Task: estimate the ML-r2SCAN+rVV10 on a learned potential's paths result for Te migration by the interstitial mechanism in La2BiTe3 (P-4m2) (path: the easiest).
Answer: E_m 0.3 eV

Task: estimate the ML-DFT-r2SCAN result for tetragonal Ca4AsN2 (I-42d, no. 122).
Answer: estimated E_g 0.0 eV

Task: estimate the ML-DFT-r2SCAN result for monoclinic BaMg7Al4Te14 (Cm, no. 8).
Answer: hole effective mass m_h* 1.2 m_e

Q: What does ML-r2SCAN+rVV10 give for tetragonal CsHgBr2 (I-42m, no. 121)?
A: The hole effective mass m_h* is 0.6 m_e.